Estimated by a model fitted to DFT

β-Si3N4, Be_Si-P_Si complex; surrogate HSE06; neutral binding energy 5.06 eV